Estimates for ideal, clean interfaces

At the ML-estimated r²SCAN+rVV10 level, Fm-3m NiSi2(111) on F-43m DyNiSb(100) (remark: this method failed a lab check: work of separation) shows a work of separation of 2.2 J/m².
According to ML-estimated r²SCAN+rVV10, Fm-3m YN(100) on I41/amd TiO2(112) has a work of separation of 0.82 J/m².
At the ML-estimated r²SCAN+rVV10 level, the YSb(100)/LiO(10-12) interface (remark: this method failed a lab check: work of separation) shows a work of separation of 1.79 J/m².
At the ML-estimated r²SCAN+rVV10 level, the NiB(111)/YP(100) interface shows a work of separation of 1.66 J/m².
According to ML-estimated r²SCAN+rVV10, the CaGe2O5(010)/KErS2(0001) interface has a work of separation of 0.4 J/m².
According to ML-estimated r²SCAN+rVV10, the Si3Ge(110) [diamond structure (100)]/hexagonal MoS2(0001) interface has a work of separation of 0.21 J/m².
According to ML-estimated r²SCAN+rVV10, P4132 Ta3Al2C(100) on P21 HfZrO4(001) [ferroelectric hafnia (100)] (remark: this method failed a lab check: work of separation) has a work of separation of 2.39 J/m².
According to ML-estimated r²SCAN+rVV10, the tetragonal HfO2(100)/RuSb2(110) interface has a work of separation of 0.84 J/m².
At the ML-estimated r²SCAN+rVV10 level, the CaAg(010)/Ba3P14(010) interface (remark: this method failed a lab check: work of separation) shows a work of separation of 1.1 J/m².
At the ML-estimated r²SCAN+rVV10 level, F-43m BN(111)A on P63/mmc BaAgP(0001) shows a work of separation of 1.1 J/m².
According to ML-estimated r²SCAN+rVV10, the IrO2(110)/SrIn2O4(001) interface (remark: this method failed a lab check: work of separation) has a work of separation of 1.34 J/m².
According to ML-estimated r²SCAN+rVV10, the TmIn3(110)/TiB(101) interface has a work of separation of 3.18 J/m².